Task: estimate the ML-r²SCAN result for Ti$_8$FeIr$_3$ [Cm].
Answer: second-order elastic constant C$_{44}$ 82.0 GPa

Task: estimate the ML-r²SCAN result for LaPtCd$_2$ [Cmcm].
Answer: second-order elastic constant C$_{44}$ 36.1 GPa

Q: What does ML-r²SCAN give for LaNiIrSn [F$\bar{4}$3m]?
A: The second-order elastic constant C$_{44}$ is 24.2 GPa.

Q: What does ML-r²SCAN give for K$_7$BaLa$_2$B$_{15}$O$_{30}$ [R32]?
A: The second-order elastic constant C$_{44}$ is 13.2 GPa.

Task: estimate the ML-r²SCAN result for SrZn2Cu [Cmcm].
Answer: second-order elastic constant C$_{44}$ 21.1 GPa

Task: estimate the ML-r2SCAN+rVV10 result for CaYAgSe$_3$ [P2$_1$/m].
Answer: second-order elastic constant C$_{44}$ 25.3 GPa

Q: What does ML-r²SCAN give for La$_2$Tm$_2$MnGe$_3$Pt$_5$ [Cm]?
A: The second-order elastic constant C$_{44}$ is 51.8 GPa.

Task: estimate the ML-r²SCAN result for LaRh$_4$B$_4$ [P4$_2$/n].
Answer: second-order elastic constant C$_{44}$ 83.0 GPa